Values estimated by a neural network for possibly hypothetical materials (not calculations).

ML-r2SCAN with HSE06 band edges predicts that a VPt3 contact to H-terminated diamond (110) (remark: this method failed a lab check) has an electron barrier of 4.9 eV.
ML-r2SCAN with HSE06 band edges gives an AuCu3 contact to 6H-SiC (000-1) (remark: this method failed a lab check) an electron barrier of 1.1 eV.
ML-r2SCAN with HSE06 band edges predicts that a PtZn contact to GaP (001) (remark: this method failed a lab check) has an electron barrier of 1.2 eV.
ML-r2SCAN with HSE06 band edges predicts that ScB2 on AlN(10-10) (remark: this method failed a lab check) has an electron barrier of 2.6 eV.